Machine-learning estimates, not calculations

| compound | space group | case | functional | remark | result |
|---|---|---|---|---|---|
| polar orthorhombic HfO2 | - | single W atom replacing Hf with an extra Be atom between lattice sites as its nearest neighbour | ML-estimated HSE06 | - | energy lowering upon pairing, W_Hf(-4) + Be_i(-2) → W_Hf–Be_i(-6) 0.51 eV |
| 4H-SiC | - | complex of an Al atom occupying a Si site and interstitial F | ML-HSE06 | - | binding energy (positive if they attract) (between neutral defects) 2.75 eV |
| sapphire (Al2O3) | - | O_i interstitial beside interstitial aluminum | surrogate HSE06 | shallow levels aren't counted | 0/-1 charge-state transition energy above the VBM 7.02 eV |
| diamond cubic Si | Fd-3m | Te_Si substitutional defect and the Na_i defect side by side | ML-HSE06 | - | energy released by the reaction Te_Si(+2) + Na_i(+1) → Te_Si–Na_i(+3) -0.74 eV |
| wurtzite AlN | - | nearest-neighbor pair of a beryllium atom at an interstitial site and substitutional nitrogen on the aluminum sublattice | ML-HSE06 | - | neutral binding energy 6.05 eV |
| monoclinic ZrO2 | P21/c | nearest-neighbour pair of the O interstitial and Sr at a site normally held by Zr | ML-HSE06 | - | binding energy evaluated at the host's own trapped hole's level 0.2 eV |